Predictions of a model fitted to DFT for real and hypothetical materials.

| compound | space group | case | method | ionisation energy [eV] |
|---|---|---|---|---|
| Ba3SrGe4O12 | Pna21 | (120) surface | ML-r2SCAN | 5.3 |